# Approximate values from a learned model (not calculations)

We ran ML-r2SCAN meta-GGA on an isolated Pt solute atom in face-centered cubic palladium and found that its solution energy referenced to the solute's elemental chemical potential is -0.1 eV.
When a dilute As solute in Mn (space group I-43m) is calculated with ML-r2SCAN meta-GGA, the solution energy referenced to the solute's elemental chemical potential is -0.7 eV.
When an isolated Al solute atom in bcc tungsten is calculated with ML-r2SCAN meta-GGA, the solution energy referenced to the solute's elemental chemical potential is 0.0 eV.
We ran ML-r2SCAN meta-GGA on an isolated In solute atom in beta-hafnium and found that its solution energy referenced to the solute's elemental chemical potential is -0.6 eV.
When an isolated Pt solute atom in aluminum (space group Fm-3m, cubic) is calculated with ML-r2SCAN meta-GGA, the solution energy referenced to the solute's elemental chemical potential is -2.1 eV.
We ran ML-r2SCAN meta-GGA on an isolated Ge solute atom in bcc niobium and found that its solution energy referenced to the solute's elemental chemical potential is -1.0 eV.